Estimates, from a fitted model

# ML-estimated energy gap [eV]; ML-estimated volume per atom [Å³]
Zn0.86Se0.14O 3.27 12.39
CsLaTiO4 4.39 16.66
Ge0.2Te0.1Pb0.8Se0.9 0.39 28.5
Rb2Mo3Se3O13.6S2.4 2.55 17.32
ZnBI2Cl3 4.54 31.3
Cs3Ta2AsSe11 1.48 31.2
Co3GaPO7 3.46 11.28
TlZn4Ga5Te12 1.54 29.9
Rb2BaHf0.1Mo1.9O8 4.29 18.42
CaGaH5 4.28 10.92
K5SnP3 1.21 31.3
Cu2P2H4O9 3.57 9.72
Ga0.09In1.91Se3 1.80 28.2
Na1.6Rb0.4O 3.26 16.14
KCeSi0.2Ge0.8S4 (No. 11) 2.65 25.7
Ca1.5Sr1.5V2O8 3.49 13.65